Calculated results with some random noise added

Q: What does approximate HSE give for a vacancy–Sr defect pair (V(Al)–Sr(La)) in rhombohedral perovskite AlLaO₃ (remark: the host may rearrange around Sr_La–v_Al(0))?
A: The transition level above valence band (0/-4) is 1.11 eV.